Machine-learning estimates, not calculations

With surrogate HSE06, we obtain for As on Si's site next to interstitial vanadium (V, which isn't a vacancy) in diamond cubic Si [Fd-3m] a binding energy (positive if they attract) (As_Si(+1) + vanadium_i(+1) → As_Si–vanadium_i(+2)) of -0.27 eV.
With ML-estimated HSE06, we obtain for cadmium incorporated on the indium sublattice complexed with beryllium incorporated on the indium sublattice (CdIn–BeIn) in bixbyite In₂O₃ [Ia-3] a binding energy (positive if they attract) (Be_In(-1) + Cd_In(-1) → Be_In–Cd_In(-2)) of -0.24 eV.
Calculations on a copper interstitial defect complexed with calcium incorporated on the silicon sublattice (Cuᵢ–Ca(Si)) in α-quartz SiO₂ [P3₂21] with estimated HSE06 yield a binding energy (positive if they attract) (Ca_Si(0) + Cu_i(+1) → Ca_Si–Cu_i(+1)) of 2.85 eV.
Calculations on Be on Si's site next to Ti on Si's site in 3C-SiC [F-43m] with surrogate HSE06 yield a binding energy (positive if they attract) (between neutral defects) of 0.07 eV.